Machine-learning estimates, not calculations

| Crystal | Functional | Remark | Result |
|---|---|---|---|
| Imm2 Cu2SnTe3(121) on Fm-3m Ag(111) | ML-estimated r²SCAN+rVV10 | - | work per unit area to separate the interface into two free surfaces 1.1 J/m² |
| I4/mcm Pt3Ge(112) on Fm-3m Ag(111) | ML-estimated r²SCAN+rVV10 | - | work per unit area to separate the interface into two free surfaces 2.5 J/m² |
| monoclinic LaTaO4(100)/orthorhombic CaTiO3(100) interface | ML-estimated r²SCAN+rVV10 | - | work per unit area to separate the interface into two free surfaces 1.2 J/m² |
| cubic Pt(111)/orthorhombic YAlO3(110) interface | ML-estimated r²SCAN+rVV10 | this method failed a lab check: work of separation | work per unit area to separate the interface into two free surfaces 1.3 J/m² |
| Pnma Ir2Si(001) on P63/mmc WS2(0001) | ML-estimated r²SCAN+rVV10 | this method failed a lab check: work of separation | work per unit area to separate the interface into two free surfaces 0.9 J/m² |
| rhombohedral PtCoO2(0001)/hexagonal HfB2(11-20) interface | ML-estimated r²SCAN+rVV10 | - | work per unit area to separate the interface into two free surfaces 6.4 J/m² |
| TiSi2(001) [Fddd]/cubic ScSb(100) interface | ML-estimated r²SCAN+rVV10 | - | work per unit area to separate the interface into two free surfaces 1.7 J/m² |
| tetragonal BaCu2O2(001)/tetragonal BaHfN2(001) interface | ML-estimated r²SCAN+rVV10 | - | work per unit area to separate the interface into two free surfaces 1.9 J/m² |
| interface between Pd(111) and rutile-structured GeO2(101) | ML-estimated r²SCAN+rVV10 | this method failed a lab check: a work of adhesion's change between two substrates | reversible work per unit area to separate the interface into two free surfaces 1.3 J/m² |
| cubic LiGa(111)/trigonal Er2O2Se(0001) interface | ML-estimated r²SCAN+rVV10 | this method failed a lab check: work of separation | work per unit area to separate the interface into two free surfaces 0.8 J/m² |
| orthorhombic Sb2Se3(100)/cubic Mg2GeO4(110) interface | ML-estimated r²SCAN+rVV10 | - | work per unit area to separate the interface into two free surfaces 0.7 J/m² |
| cubic PdAs2(110)/orthorhombic CrB(021) interface | ML-estimated r²SCAN+rVV10 | - | work per unit area to separate the interface into two free surfaces 3.1 J/m² |